Rough figures, taken from calculations and perturbed at random

compound	symmetry	system	method	result
A-type lanthanum(III) oxide	-	Zr_La–Oᵢ complex	approximate HSE06	transition level above valence band (+1/-1) 2.22 eV
alpha-quartz silicon dioxide	-	Hf_Si–Zr_Si complex	approximate HSE06	binding energy (positive if they attract) (between neutral defects) -0.6 eV
C	Fd-3m	Al on C's site next to P on C's site	approximate HSE06	transition level above valence band (+2/+1) -0.07 eV
monoclinic zirconium oxide	P2₁/c	Cl_O–Ta_Zr complex	approximate HSE06	binding energy (positive if they attract) (Cl_O(-1) + Ta_Zr(0) + e⁻ → Cl_O–Ta_Zr(-2)) 0.9 eV
bixbyite indium sesquioxide	Ia3̄	Ti_In–Zn_In complex	approximate HSE06	binding energy (positive if they attract) (Ti_In(+1) + Zn_In(-1) → Ti_In–Zn_In(0)) 0.1 eV
alpha-aluminium oxide	-	Ga_Al–Cuᵢ complex	approximate HSE06	binding energy (positive if they attract) (Ga_Al(0) + Cu_i(+1) → Ga_Al–Cu_i(+1)) 0.3 eV
4H-carborundum	-	Ga_Si–Ga_Si complex	approximate HSE06	binding energy (positive if they attract) (Fermi level at mid-gap) -0.54 eV
aluminium nitride (AlN)	-	Ca_Al–Ge_Al complex	approximate HSE06	binding energy (positive if they attract) (Ca_Al(-1) + Ge_Al(-1) → Ca_Al–Ge_Al(-2)) -0.1 eV